Estimated by a model fitted to DFT

We ran ML-r2SCAN+rVV10 on a film of Pd$_{2}$B(101) [Pnnm] on YGe(001) [Cmcm] and found that its work of separation is 2.49 J/m².
When a film of MnPd(001) [P4/mmm] on CuGaSe$_{2}$(110) [I$\bar{4}$2d] is calculated with ML-r2SCAN+rVV10 (remark: this method failed a lab check: work of separation), the work of separation is 1.78 J/m².
We ran ML-r2SCAN+rVV10 on P6/mmm LaCu2(10-11) on P4/mmm Sr2Nb5O9(001) and found that its work of separation is 1.64 J/m².
We ran ML-r2SCAN+rVV10 on a film of MnPd(001) [P4/mmm] on YScO$_{3}$(100) [Pnma] (remark: this method failed a lab check: work of separation) and found that its work of separation is 1.75 J/m².
When Fm-3m Ag(110) on P-3m1 SrZn2P2(0001) is calculated with ML-r2SCAN+rVV10 (remark: this method failed a lab check: work of separation), the work of separation is 1.26 J/m².
When a film of Nb(110) [Im$\bar{3}$m] on Ti$_{9}$Se$_{2}$(100) [Pbam] is calculated with ML-r2SCAN+rVV10, the work of separation is 3.99 J/m².
We ran ML-r2SCAN+rVV10 on Rh(001) deposited on NaTaO$_{3}$(120) (remark: this method failed a lab check: a work of adhesion's change between two substrates) and found that its work of separation is 1.3 J/m².
When a film of ZrIr$_{3}$(100) [Pm$\bar{3}$m] on PtTe(0001) [R$\bar{3}$m] is calculated with ML-r2SCAN+rVV10, the work of separation is 2.59 J/m².
When a film of ZrO$_{2}$(100) [Pca2$_{1}$] on Ar(100) [Fm$\bar{3}$m] is calculated with ML-r2SCAN+rVV10, the work of separation is 0.22 J/m².
We ran ML-r2SCAN+rVV10 on P63/mmc Pt2B(0001) on Cmcm Pd3S(111) and found that its work of separation is 3.13 J/m².
When a film of Ta$_{2}$AlC(0001) [P6$_{3}$/mmc] on Mg(10$\bar{1}$1) [P6$_{3}$/mmc] is calculated with ML-r2SCAN+rVV10, the work of separation is 3.11 J/m².
We ran ML-r2SCAN+rVV10 on a film of Nb$_{4}$N$_{5}$(100) [I4/m] on YSi(001) [Cmcm] and found that its work of separation is 2.04 J/m².
When a film of Rb$_{2}$S(110) [Fm$\bar{3}$m] on YF$_{3}$(010) [Pnma] is calculated with ML-r2SCAN+rVV10, the work of separation is 0.4 J/m².
We ran ML-r2SCAN+rVV10 on R-3m PtCoO2(01-12) on P4/nmm TaMoN(001) and found that its work of separation is 1.95 J/m².
When a film of Mo$_{2}$N(100) [I4$_{1}$/amd] on Ni(100) [Fm$\bar{3}$m] is calculated with ML-r2SCAN+rVV10, the work of separation is 3.87 J/m².
We ran ML-r2SCAN+rVV10 on P63/mmc PtSn(10-10) on Cmcm LaRh(010) and found that its work of separation is 2.21 J/m².
When a film of TbZn(100) [Pm$\bar{3}$m] on CrB(021) [Cmcm] is calculated with ML-r2SCAN+rVV10, the work of separation is 4.44 J/m².
We ran ML-r2SCAN+rVV10 on a film of V$_{3}$B$_{4}$(001) [Immm] on LaSb(100) [Fm$\bar{3}$m] and found that its work of separation is 2.27 J/m².
We ran ML-r2SCAN+rVV10 on a film of ScSi(001) [Cmcm] on Sr$_{4}$P$_{2}$O(001) [I4/mmm] (remark: this method failed a lab check: work of separation) and found that its work of separation is 1.16 J/m².
We ran ML-r2SCAN+rVV10 on a film of ScAl$_{3}$(100) [Pm$\bar{3}$m] on Ni$_{3}$N(0001) [P6$_{3}$22] and found that its work of separation is 4.3 J/m².
We ran ML-r2SCAN+rVV10 on P6/mmm TiB2(10-11) on I4/mcm KInTe2(110) (remark: this method failed a lab check: work of separation) and found that its work of separation is 1.15 J/m².
We ran ML-r2SCAN+rVV10 on a film of TaN(10$\bar{1}$1) [P$\bar{6}$m2] on TiTe$_{2}$(0001) [P$\bar{3}$m1] and found that its work of separation is 1.89 J/m².
We ran ML-r2SCAN+rVV10 on LaRh2(111) grown on Cu2ZnGeS4(103) (remark: this method failed a lab check: work of separation) and found that its work of separation is 2.29 J/m².
We ran ML-r2SCAN+rVV10 on a film of Au(110) [Fm$\bar{3}$m] on Nb(111) [Im$\bar{3}$m] and found that its work of separation is 4.16 J/m².